A fitted model's guesses for known or invented materials:

ML-HSE06 run on Bi5GaO21Si6(011) in P1, No. 1, from the bulk band edges finished: IP = 7.59 eV
ML-r2SCAN with HSE06's shift run on non-crystalline Zr0.49Al0.27Hf0.24O1.865 (remark: a learned potential made the glass; this method failed a lab check) finished: estimated E_Tauc = 5.29 eV
ML-r2SCAN and r2SCAN+rVV10 run on Sc2Se2Te in R-3m, No. 166 finished: optical dielectric constant = 9.2
ML-r2SCAN+rVV10 run on non-crystalline Ta0.4Hf0.28B0.24Si0.08O2.08 (remark: a learned potential made the glass) finished: mass density = 6.51 g/cc
ML-r²SCAN run on CCr3Fe22In18 in P-6m2, No. 187 finished: shear modulus G = 42.8 GPa
ML-r²SCAN run on Al alloyed with Fe (T = 800 K) finished: grain boundary segregation free energy = -0.35 eV
ML-r2SCAN+rVV10 with HSE06 band edges run on ML BiOI in contact with Td-WTe2 (remark: this method failed a lab check) finished: n-type SBH = -0.10 eV
ML-r2SCAN0 run on rock-salt FLi finished: optical dielectric constant = 2.02
ML-r2SCAN+U run on Si2O(BO3)2 in Cmc21 finished: shear modulus G = 23.5 GPa
ML-r2SCAN+rVV10 with HSE06 band edges run on CuScO2(11-20)/SiC(110) (F-43m) heterointerface finished: barrier height for holes going from CuScO2 to SiC = -0.28 eV
ML-r²SCAN run on CaAuZn5 in Pnma finished: Drude plasma frequency = 3.88 eV
ML-r²SCAN run on Al3O7Ti4(010) in Pc, No. 7 finished: surface formation energy = 1.21 J m⁻²
ML-HSE06 run on AlF9Sc2 in P-3m1, No. 164 finished: optical dielectric constant = 1.98
ML-r²SCAN run on TiNiIn2 in F-43m, (110) surface finished: adsorption energy of OH calculated with the r²SCAN functional = -1.48 eV
ML-r²SCAN run on Bi4Pb3(100) in Fdd2, No. 43 finished: work function φ = 3.92 eV
ML-r2SCAN, quasi-harmonic to first order run on AlRh3 in Pm-3m, No. 221 finished: r²SCAN orientation-averaged coefficient of linear thermal expansion at 300 K = 9.8 ×10⁻⁶ K⁻¹
ML-r²SCAN run on La7Na2(0001) in P-3m1, No. 164 finished: work function φ = 2.77 eV
ML-r2SCAN+D3 run on non-crystalline Ga0.15As0.22S0.63 (remark: a learned potential made the glass) finished: ΔE_form = -0.26 eV atom⁻¹
ML-r2SCAN+rVV10 with HSE06 band edges run on Ag(111) deposited on AlN(11−20) finished: n-type SBH = 3.01 eV
ML-r2SCAN+rVV10 with HSE06 band edges run on Co2FeAl(111)/BiInO3(100) interface (remark: this method failed a lab check) finished: n-type SBH = 1.68 eV
ML-r2SCAN+rVV10 with HSE06 band edges run on AgInS2(101)/hexagonal MoTe2(0001) heterointerface finished: barrier height for holes going from AgInS2 to MoTe2 = -0.67 eV
ML-r2SCAN+rVV10 run on non-crystalline Ge0.34As0.21Te0.34Se0.11 (remark: a learned potential made the glass) finished: mass density = 5.13 g/cc
ML-HSE06+SOC run on junction between Al0.1875Ga0.8125As and In0.75Al0.25As0.0625P0.9375 (substrate: GaAs(001)) (remark: this method failed a lab check) finished: barrier height for electrons going from Al0.1875Ga0.8125As to In0.75Al0.25As0.0625P0.9375 = 0.04 eV
ML-r2SCAN+rVV10 with HSE06 band edges run on P-3m1 CaMg2Bi2(0001) on R-3m NaYS2(10-14) finished: barrier height for holes going from CaMg2Bi2 to NaYS2 = 2.98 eV